yttrium(0001) deposited on berlinite-type gallium phosphate (01−12) was studied in ML-r2SCAN+rVV10 with HSE06 band edges, where its electron barrier equals 1.74 eV.